1. C4H2F2O3 [P-1]: ML-r2SCAN+rVV10 ΔE(VB1–VB2) 0.022 eV
2. C₁₈H₁₅GaNO₃ [P1̄]: ML-r2SCAN+rVV10 ΔE(VB1–VB2) 0.149 eV